Rough figures, taken from calculations and perturbed at random

hexagonal gallium nitride, scandium substituting for gallium neighboring carbon substituting for nitrogen; approximate HSE; complex binding energy (C(N)^{×} + Sc(Ga)^{×} → (C(N)–Sc(Ga))^{×}, energy cost of separating the pair): 0.11 eV
monoclinic HfO2 in P21/c, C on O's site next to Nb on Hf's site; approximate HSE; complex binding energy (C(O)^{•••} + Nb(Hf)^{•} → (C(O)–Nb(Hf))^{••••}, energy cost of separating the pair): -0.52 eV